Calculated results with some random noise added

| Compound | Case | Theory | Result |
|---|---|---|---|
| corundum (Al2O3) | nearest-neighbor H_i–Ga_Al pair | approximate hybrid DFT (HSE06) | binding energy (positive if they attract) (Fermi level at mid-gap) 0.03 eV |
| diamond-cubic Ge | nearest-neighbor V_Ge–N_Ge pair | approximate hybrid DFT (HSE06) | binding energy (positive if they attract) (between neutral defects) 2 eV |